# Values estimated by a neural network

F3FrMg [Pm-3m] by ML-r2SCAN meta-GGA → hole DOS mass mdh 12.1 m_e
BaLuAgTe3 [Cmcm] by ML-r2SCAN+rVV10 → hole DOS mass mdh 0.48 m_e
Cl6GdNaRb2 [P-3m1] by ML-r2SCAN+rVV10 → hole DOS mass mdh 4.5 m_e
AlAs2Fr2K [Ibam] by ML-r2SCAN+rVV10 → hole DOS mass mdh 2.03 m_e
BeF3Sb [P-1] by ML-r2SCAN+U+rVV10 → hole DOS mass mdh 1.92 m_e
C18H10V2O2S2 [P-1] by ML-r2SCAN+rVV10 → hole DOS mass mdh 8.9 m_e
BaMoO4 [P21/c] by ML-r2SCAN meta-GGA → hole DOS mass mdh 10.5 m_e
LaLi9S12Si4 [C2] by ML-r2SCAN meta-GGA → hole DOS mass mdh 3.88 m_e
AlSCl [C2/m] by ML-r2SCAN+rVV10 → hole DOS mass mdh 3.51 m_e
Na4LaV2As2O12 [C2/c] by ML-r2SCAN+U → hole DOS mass mdh 10.7 m_e
BaO9Pu3Sr2 [P-1] by ML-r2SCAN+U → hole DOS mass mdh 4.7 m_e
F5O2Rh5S3 [P-3m1] by ML-r2SCAN+rVV10 → hole DOS mass mdh 4.8 m_e
Br12Fr2H3RuTh3 [Pmmn] by ML-r2SCAN+rVV10 → hole DOS mass mdh 11.1 m_e
CdCl4H14N2O4 [P21/c] by ML-r2SCAN+rVV10 → hole DOS mass mdh 7.3 m_e
Bi2Br9CsK2 [P321] by ML-r2SCAN+rVV10 → hole DOS mass mdh 2.10 m_e
CsB3Se5 [P21] by ML-r2SCAN+rVV10 → hole DOS mass mdh 3.21 m_e
Cs2I6KLu [Fm-3m] by ML-r2SCAN+rVV10 → hole DOS mass mdh 5.8 m_e
Cl4CoCsRb [P21/m] by ML-r2SCAN+U+rVV10 → hole DOS mass mdh 9.7 m_e
Br6Li4Sr [Cmcm] by ML-r2SCAN+rVV10 → hole DOS mass mdh 2.77 m_e
CsPSSe2 [Immm] by ML-r2SCAN+rVV10 → hole DOS mass mdh 2.51 m_e
Ca3P2 [I-42d] by ML-r2SCAN+rVV10 → hole DOS mass mdh 1.54 m_e
RbCa(CO3)F [C2] by ML-r2SCAN meta-GGA → hole DOS mass mdh 7.1 m_e
AsO6Ta2 [C2/m] by ML-r2SCAN+U → hole DOS mass mdh 4.4 m_e
FH3K2Sr [Immm] by ML-r2SCAN meta-GGA → hole DOS mass mdh 3.73 m_e